% Ba2InNb0.75Ta0.25Mo0.02O6.06: ML-estimated low-frequency dielectric constant = 27.7
% Sc2Te2S2O13: ML-estimated low-frequency dielectric constant = 66
% Lu2SiN2O2: ML-estimated low-frequency dielectric constant = 14.7
% Ba3SbCl11: ML-estimated low-frequency dielectric constant = 9.0
% ZrP2Se3O13: ML-estimated low-frequency dielectric constant = 11.4
% Na2O6SeSn: ML-estimated low-frequency dielectric constant = 7.7
% YNbSnO6: ML-estimated low-frequency dielectric constant = 20.5
% LiInSb2: ML-estimated low-frequency dielectric constant = 22.7